At the ML-r2SCAN meta-GGA level, Al6 Mg2 Ti9 Zn1 (P4/nbm) shows a K0 of 101 GPa. According to ML-r2SCAN meta-GGA, Ca1 Mn4 Sb12 (Im-3) has a K0 of 47.4 GPa.